{"formula": "LuSi on N-terminated diamond(001)", "xc": "ML-r2SCAN", "γ_int [J/m2]": 1.78}
{"formula": "IrO2 on top of InP(001)", "xc": "ML-r2SCAN", "γ_int [J/m2]": -2.13}
{"formula": "ZrN on top of In2AsP(001)", "xc": "ML-r2SCAN", "γ_int [J/m2]": 1.26}
{"formula": "HfH2 on In2AsP(110)", "xc": "ML-r2SCAN", "γ_int [J/m2]": 0.72}